Task: estimate the ML-r2SCAN meta-GGA result for KRbY4Ta2O12 (P1, No. 1).
Answer: static dielectric constant ε0 14.8

Q: What does ML-r2SCAN meta-GGA give for amorphous B9Bi20Co7W64 (remark: a learned potential made the glass; the modulus is about 15% above a fully relaxed glass's)?
A: The elastic modulus (E) is 113 GPa.

Q: What does ML-r2SCAN meta-GGA give for a-ZrO2 with a crystalline Au3V overlayer (remark: a learned potential made the glass; this method failed a lab check)?
A: The effective work function is 4.44 eV.

Q: What does ML-HSE06+SOC give for Al0.375Ga0.625As/In0.125Ga0.875As on GaAs(001) (remark: this method failed a lab check)?
A: The valence band offset Ev(Al0.375Ga0.625As) − Ev(In0.125Ga0.875As) is -0.27 eV.